{"compound": "a-Al2O3–Y2O3–TiO2 (58 mol% Al2O3, 20.5 mol% Y2O3, 21.4 mol% TiO2)", "method": "ML-r²SCAN+rVV10", "remark": "a learned potential made the glass", "density ρ [g/cm³]": 3.8}
{"compound": "Ti4Pd4Au", "space_group": "#139", "method": "ML-r²SCAN", "intraband plasma frequency [eV]": 3.0}
{"compound": "Na4FeCuTe8P2", "space_group": "#187", "method": "ML-r²SCAN+rVV10", "remark": "without LO-TO splitting", "highest phonon wavenumber at q = 0 (without LO–TO splitting) [cm⁻¹]": 378}
{"compound": "amorphous Ti50As44Sc6 oxynitride with 14% N", "method": "an ML model of a learned potential", "density ρ [g/cm³]": 4.1}
{"compound": "SrZnGeO4", "space_group": "P21/c", "system": "(011) surface", "method": "ML-r²SCAN", "surface energy [J m⁻²]": 0.9}
{"compound": "LaAc2NpO8", "space_group": "#10", "method": "ML-r²SCAN", "hole effective mass mh* [m_e]": 2.1}
{"compound": "ZrBi on an AlGaN2(000-1) substrate", "method": "ML-r²SCAN", "interfacial energy γ [J m⁻²]": 0.5}
{"compound": "GdMg3Ga2", "space_group": "C2/m", "method": "ML-r²SCAN", "intraband plasma frequency [eV]": 3.1}